ML-r2SCAN predicts that Pb4ZnSeS4 in #87 has an estimated bandgap energy of 1.24 eV.